Y3Sn4Ga4 (Immm)
functional: ML-r²SCAN
imaginary part of the interband dielectric function at 2 eV: 26

LaPd3Mg2 (P6/mmm)
functional: ML-r²SCAN
imaginary part of the interband dielectric function at 2 eV: 12

AgHfZn11 (C2/m)
functional: ML-r²SCAN
imaginary part of the interband dielectric function at 2 eV: 27

Ni9GaAs2 (P4/mmm)
functional: ML-r²SCAN
imaginary part of the interband dielectric function at 2 eV: 26